A fitted model's guesses for possibly hypothetical materials

| Compound | Symmetry | System | Method | Remark | Result |
|---|---|---|---|---|---|
| Ti$_4$Cr$_2$C$_3$P$_3$ | C2/c, #15 | - | ML-PBEsol | - | estimated bandgap 0.00 eV |
| BaNiF$_6$(10$\bar{1}$0) (R$\bar{3}$m)/ZnO(0001)A (P6$_3$mc) interface | - | - | ML-r2SCAN+rVV10 with HSE06 band edges | - | valence band lineup (BaNiF$_6$ measured from ZnO) -2.60 eV |
| Ta$_5$Sb$_4$/SiGe(110) stack | - | - | ML-r2SCAN | - | specific interfacial energy 1.01 J/m2 |
| Li$_5$Zr$_3$S$_8$ | R$\bar{3}$m, #166 | - | ML-r2SCAN | - | estimated bandgap 0.00 eV |
| Ta$_{0.46}$Ti$_{0.2}$Al$_{0.19}$Si$_{0.15}$O$_x$ glass | - | - | ML-r2SCAN with HSE06's shift | a learned potential made the glass; this method failed a lab check | estimated E$_g$ (Tauc) 4.47 eV |
| La$_4$Au$_7$Ge$_6$ | C2/m, #12 | La_Au + Au_La antisite pair, charge: 0 | ML-r2SCAN | - | defect formation energy E$_{form}$ of a closely spaced antisite pair 2.84 eV |
| ordered MgTe$_{0.8}$Se$_{0.2}$ | P3m1, #156 | - | ML-r2SCAN+rVV10 | - | estimated bandgap 2.45 eV |
| Hf$_2$ZnN(010) surface | Cmcm, #63 | - | an ML model of the study of adsorption in HSE06+D4 (starting from r2SCAN's structures) | - | HSE06+D4 adsorption energy of oxygen -1.85 eV |
| Mg$_2$CeGeN$_4$(110) surface | I$\bar{4}$, #82 | - | ML-r2SCAN+rVV10 | - | surface energy σ 1.77 J/m2 |
| HoSeBr | Pmmn, #59 | hydrogen at an interstitial site (H$_\text{i}$) | an ML model of the study of a defect (r2SCAN+rVV10, against HSE06's band edges) | further charges may be stable | ΔH$_f$ of the defect at E$_F$ = E$_{VBM}$ + E$_g$/2 in its most favorable growth limit 1.84 eV |
| CeUVTe$_3$Au$_3$Se$_3$ | P1, #1 | - | ML-r2SCAN | - | ω$_p$ 0.78 eV |
| TaPt$_3$(111) surface | Pm$\bar{3}$m, #221 | - | ML-r2SCAN | - | E$_{vac}$ − E$_F$ 5.13 eV |